Machine-learning estimates, not calculations

[ML-predicted r²SCAN] GaP (F-43m), Pd migration by the interstitial mechanism, zinc-blende, charge 0: migration barrier = 0.4 eV
[ML-r²SCAN] wurtzite zinc oxide (P63mc), diffusion of the Se(O)-V(O) complex, q=+2: migration barrier = 1.81 eV
[ML-predicted r²SCAN] zinc-blende ZnTe (F-43m), Hf hopping between interstitial positions, q=+3: migration barrier = 1.62 eV
[ML-estimated r²SCAN] corundum alumina (R-3c), diffusion of the Cd(Al)-V(Al) complex, q=-4: migration barrier = 2.49 eV
[ML-estimated HSE06] YOF (R-3m), W migration by the interstitial mechanism, rhombohedral, charge +3: migration barrier = 1.91 eV
[surrogate HSE06] ordered ferroelectric HZO (Pc), Se hopping between interstitial positions, q=-2: migration barrier = 1.14 eV
[surrogate r²SCAN] tetragonal zirconia (P42/nmc), W hopping between interstitial positions, q=+2: migration barrier = 2.07 eV
[ML-estimated HSE06] zinc-blende indium phosphide (F-43m), C hopping between interstitial positions, q=+4: migration barrier = 1.82 eV